Rough figures, taken from calculations and perturbed at random

Q: What does approximate HSE06 give for lanthanum replacing hafnium next to aluminum replacing hafnium in hafnium oxide in Pca21, #29 (remark: the host may rearrange around Al_Hf–La_Hf(+1); the host may rearrange around Al_Hf–La_Hf(0))?
A: The (1+/0) defect level above the top of the valence band is 0.11 eV.

Q: What does approximate HSE06 give for magnesium replacing indium next to hafnium replacing indium in cubic indium oxide?
A: The (1+/0) defect level above the top of the valence band is 0.42 eV.